Estimated by a model fitted to DFT

Task: estimate the ML-predicted HSE06 hybrid DFT result for As on O's site next to a vacancy of La in hexagonal La2O3 (space group P-3m1).
Answer: pairing energy (positive means attraction) for neutral defects 6.15 eV

Q: What does estimated r2SCAN meta-GGA give for Ca_i migration in bixbyite scandium sesquioxide (doubly positive)?
A: The migration barrier is 1.85 eV.

Q: What does ML-HSE06 hybrid DFT give for Na on Mg's site next to interstitial Co in MgO (space group Fm-3m)?
A: The pairing energy (positive means attraction) for neutral defects is 5.81 eV.

Q: What does ML-predicted HSE06 hybrid DFT give for a complex of a substitutional nitrogen impurity at the oxygen site and a substitutional selenium impurity at the oxygen site in monoclinic hafnium(IV) oxide (remark: shallow levels aren't counted)?
A: The transition level ε(+5/+3) measured from the VBM is 1.17 eV.

Q: What does ML-estimated HSE06 hybrid DFT give for Cu on Zr's site next to Sr on Zr's site in monoclinic ZrO2 (space group P21/c)?
A: The pairing energy (positive means attraction) for Cu_Zr⁻¹ + Sr_Zr⁻² ⇌ (Cu_Zr–Sr_Zr)⁻³ is 0.55 eV.

Q: What does estimated HSE06 hybrid DFT give for Lu on Si's site next to interstitial Be in HfSiO4 (space group I41/amd)?
A: The pairing energy (positive means attraction) for neutral defects is 3.86 eV.

Task: estimate the ML-HSE06 hybrid DFT result for a complex of a substitutional fluorine impurity at the oxygen site and a substitutional phosphorus impurity at the zinc site in zincite (zinc monoxide).
Answer: pairing energy (positive means attraction) for F_O⁺¹ + P_Zn⁺¹ ⇌ (F_O–P_Zn)⁺² -0.26 eV

Task: estimate the estimated r2SCAN meta-GGA result for Sb_i migration in zircon-type ZrSiO4 (net charge 0).
Answer: migration barrier 0.42 eV

Task: estimate the ML-HSE06 hybrid DFT result for a complex of a substitutional selenium impurity at the oxygen site and a substitutional zinc impurity at the aluminum site in alpha-aluminum(III) oxide (space group R-3c) (remark: shallow levels aren't counted).
Answer: transition level ε(+4/+3) measured from the VBM 0.1 eV

Q: What does ML-estimated HSE06 hybrid DFT give for a complex of a substitutional magnesium impurity at the gallium site and a substitutional sulfur impurity at the oxygen site in InGaZnO4 (indium gallium zinc oxide) (space group P2/m) (an ordered alloy)?
A: The pairing energy (positive means attraction) for neutral defects is 0.99 eV.

Q: What does ML-HSE06 hybrid DFT give for a complex of substitutional boron and substitutional silicon in C (carbon) (space group Fd-3m) (remark: shallow levels aren't counted)?
A: The transition level ε(0/-1) measured from the VBM is 1.66 eV.

Task: estimate the ML-estimated HSE06 hybrid DFT result for a complex of a substitutional germanium impurity at the hafnium site and interstitial hafnium in ordered Hf0.5Zr0.5O2 (space group Pc) (an ordered alloy).
Answer: pairing energy (positive means attraction) for Ge_Hf⁻² + Hf_i⁺¹ ⇌ (Ge_Hf–Hf_i)⁻¹ 1.88 eV

Q: What does ML-HSE06 hybrid DFT give for a complex of a substitutional chlorine impurity at the arsenic site and a substitutional lanthanum impurity at the gallium site in ZB gallium monoarsenide?
A: The pairing energy (positive means attraction) for Cl_As⁺² + La_Ga⁰ ⇌ (Cl_As–La_Ga)⁺² is 0.51 eV.

Task: estimate the ML-estimated HSE06 hybrid DFT result for a complex of a substitutional germanium impurity at the gallium site and a manganese interstitial defect in wurtzite gallium mononitride.
Answer: pairing energy (positive means attraction) for Ge_Ga⁺¹ + Mn_i⁰ ⇌ (Ge_Ga–Mn_i)⁺¹ 0.06 eV

Task: estimate the estimated HSE06 hybrid DFT result for a complex of a substitutional boron impurity at the silicon site and a beryllium interstitial defect in zinc-blende Si0.5Ge0.5 (space group F-43m) (an ordered alloy).
Answer: pairing energy (positive means attraction) for p-type limit, EF = Ev 0.97 eV

Task: estimate the ML-HSE06 hybrid DFT result for O on N's site next to Sn on Al's site in wurtzite AlN (space group P63mc).
Answer: pairing energy (positive means attraction) for O_N⁻¹ + Sn_Al⁻¹ ⇌ (O_N–Sn_Al)⁻² 1.76 eV